To the reader: each result here is what a machine-learned model estimates the named functional would give, not a calculation or measurement. Some random noise has been added.

In the case of the first-neighbour pair formed by one Si atom in place of a host S atom and an added Al atom on top of the layer in monolayer WS2, the binding energy (energy released when two neutral defects form a neutral pair) from ML-estimated HSE06 is 2.8 eV.
In this work, the association energy (energy released on pairing, with all species neutral) for Sb occupying one S site adjacent to a single Al interstitial in zinc-blende ZnS at the ML-estimated HSE06 level is 3.9 eV.
For the binding energy (neutral pair relative to its separate neutral parts, positive if bound) for a defect pair in cuprite Cu2O with P occupying one O site next to an interstitial Zr atom, the ML-estimated HSE06 value is 1.2 eV.
Applied to the product of a single N interstitial falling into a single As vacancy in zinc-blende AlAs, ML-estimated HSE06 gives the neutral complex binding energy as 5.0 eV.
Applied to one P atom in place of a host O atom immediately neighbouring one Pd atom in an interstitial position in cuprite Cu2O, ML-estimated HSE06 gives the pair binding strength (energy by which the neutral pair lies below its separate neutral constituents) as 2.5 eV.
For reference, the ML-estimated HSE06 binding energy (energy released when two neutral defects form a neutral pair) for the nearest-neighbour pair of a single Fe atom replacing Zr and an extra vanadium atom between lattice sites in monoclinic ZrO2 is about 6.3 eV.
Estimated neutral-pair binding energy (positive when the pair is more stable than its separate neutral parts) for α-Al2O3 containing the Zr-on-Al substitution and substitutional Se on the O site as nearest neighbours (ML-estimated HSE06): -0.1 eV.
With exchange and correlation described by ML-estimated HSE06, the pairing energy (isolated neutral defects minus neutral pair, positive if bound) for Mn at a site normally held by In immediately neighbouring Co at an interstitial site in InGaAs2 is about 1.7 eV.
Next is zinc-blende BAs with Ru on the B sublattice sitting right next to an extra Fe atom between lattice sites, where ML-estimated HSE06 puts the binding energy (separated minus paired, all defects neutral) at 0.98 eV.
ML-estimated HSE06 pairing energy (isolated neutral defects minus neutral pair, positive if bound) for the nearest-neighbour pair of substitutional Bi on the O site and substitutional C on the O site in θ-Al2O3: 1.3 eV.
Modelling the nearest-neighbour pair of interstitial vanadium and Ba occupying one Ti site in SrTiO3 with ML-estimated HSE06, one finds that the complex binding energy (sum of the two neutral formation energies minus that of the neutral pair) is 5.4 eV.
In the ML-estimated HSE06 description of the O monovacancy and a single Br atom replacing O on neighbouring sites in Hf0.5Zr0.5O2 in hafnia's polar orthorhombic form, with Hf and Zr in alternate (001) planes, the pair dissociation energy (energy needed to split the neutral pair into isolated neutral defects) is 0.3 eV.
Question: For the Ni-on-Mo substitution next to an extra Fe atom on the monolayer in monolayer MoSe2, what is the pairing energy (isolated neutral defects minus neutral pair, positive if bound) in ML-estimated HSE06? Answer: 3.1 eV.
With the ML-estimated HSE06 functional, the pair binding energy (neutral charge states, negative if unbound) for the first-neighbour pair formed by Ti at an interstitial site and one Zr atom in an interstitial position in zinc-blende ZnS works out to about 1.87 eV.
Evaluating the pair stabilization energy (energy saved by combining two neutral defects into a neutral complex) for a single Y atom replacing C adjacent to Sr at a site normally held by C in diamond with ML-estimated HSE06 gives about 2.8 eV.
